Estimates, from a fitted model

# ML-estimated formation enthalpy [eV atom⁻¹]; ML-estimated Young's modulus E [gigapascals]
HgO4Y2 -2.97, 121
SnCu8S6 -0.31, 67
C3FePr2 -0.35, 147
W3Yb5 0.09, 64
Al2BrLuO4 -3.32, 162
GaGdS3 -1.64, 76
Cl3HgK -1.40, 22.3
orthorhombic Si5Ti6 [Ibam] -0.82, 253
Ta5Ti3 -0.02, 96
B5Gd3O12 -3.26, 221
NaH2BrO -1.36, 26.9
AsH6K -0.03, 17.5
orthorhombic GaNaH2CO5 [Imma] -1.71, 71
GaO2Ta -2.10, 161
Be2Pd -0.44, 191
Mg0.13Ga1.87O3 -2.31, 213
AgKS -0.79, 41.0
ordered K0.5Rb0.5MgF3 -3.59, 101
monoclinic O5Os2 [C2/c] -1.03, 253
O10Sr4Zr3 -3.59, 201
Rb2TeCl3.27Br2.73 -1.30, 19.0
Ag2Be3F8 -2.78, 49.3
Co2SiTa -0.50, 255
CdO4Te -1.27, 116
EuFO -3.81, 147
Ru3Si -0.27, 313
BFe5 -0.11, 234
Tl2PdI4 -0.49, 14.5
NiIr6O13 -0.86, 225
tetragonal Al2In [P42/mnm] 0.04, 48.4
Ge4N17 0.47, 53
CsV2 0.27, 27.1